These calculated values have been blurred a little, so none is exact

| Crystal | Space group | Case | Method | Remark | 3D migration barrier [eV] |
|---|---|---|---|---|---|
| rock-salt TaC | No. 225 | diffusion of the Ag_Ta-v_Ta complex | approximate r²SCAN | The lowest form has the vacancy as far from the guest as the definition allows, so they may repel, and be kept together only by the definition | 4.89 |
| bcc W | No. 229 | diffusion of the Cu_W-v_W complex | approximate r²SCAN | - | 2.29 |
| Sc2O3 | Ia-3 | Ga migration by the vacancy mechanism, bixbyite, on Sc's site, paired with a vacancy of Sc, charge -3 | approximate r²SCAN | - | 2.26 |
| bixbyite Y2O3 | No. 206 | diffusion of the F_O-v_O complex, singly positive | approximate r²SCAN | - | 2.21 |